These calculated values have been blurred a little, so none is exact

[approximate HSE06] rutile SnO2, Nb on Sn's site next to a vacancy of Sn (remark: Nb_Sn–v_Sn can rearrange into a lower defect): thermodynamic -2/-3 level above the valence band = 2.12 eV
[approximate r2SCAN] SiC in F-43m, Ar migration by the interstitial mechanism, 3C, charge 0: activation energy for migration (in all three dimensions) = 2.18 eV
[approximate HSE06] wurtzite AlN in P63mc, Ca substituting for Al next to the Zr-on-Al substitution: binding energy of the pair in charge state 0 = 0.52 eV
[approximate HSE06] α-Al2O3, substitutional Ge on the Al site next to a vacancy on the O sublattice (remark: Ge_Al–v_O can rearrange into a lower defect): position of the +3/+1 level above the VBM = 2.33 eV
[approximate r2SCAN] GaN in P63mc, Cl migration by the interstitial mechanism, wurtzite, charge -1: migration barrier (within the (0 0 1) plane) = 1.24 eV
[approximate HSE06] monoclinic HfO2, nearest-neighbour configuration of a single O vacancy and one Lu atom in place of a host Hf atom: pair binding energy at total charge -1 = 0.08 eV
[approximate r2SCAN] GaAs, substitutional Y on the Ga sublattice diffusing with a Ga vacancy in charge state -3, zinc-blende: migration barrier (in all three dimensions) = 2.61 eV
[approximate HSE06] monoclinic ZrO2, Si-on-Zr substitution as a nearest neighbour of Y at a site normally held by Zr: complex binding energy for total charge -1 = -0.02 eV
[approximate HSE06] hafnon, HfSiO4, Al_Si-Si_Hf complex (remark: Al_Si–Si_Hf can rearrange into a lower defect): 0/-1 level relative to the VBM = 0.95 eV
[approximate HSE06] bulk 2H-WSe2, N_Se-N_Se pair: E_B (neutral) = -0.02 eV
[approximate HSE06] zinc-blende AlAs, nearest-neighbour configuration of O on the As sublattice and an empty As lattice site (remark: the host may rearrange around O_As–v_As(+1); the host may rearrange around O_As–v_As(0); O_As–v_As can rearrange into a lower defect): ε(+1/0) referenced to the valence band edge = 0.35 eV
[approximate HSE06] hexagonal La2O3 in P-3m1, nearest-neighbour pair of a vacancy left by a missing O atom and substitutional F on the O site: energy gain upon F_O(+1) + v_O(0) → F_O–v_O(+1) = -0.32 eV